# Estimates from a network trained on simulations for materials that may not exist (not simulated directly)

When triclinic Cs2Tl8Al10HfGe9O40 (No. 1) is calculated with ML-hybrid DFT (HSE06), the predicted Eg^dir is 4.58 eV.
We ran ML-r²SCAN+rVV10 on tetragonal Ca2ScO (No. 99) and found that its R(650 nm) is 60.1 %.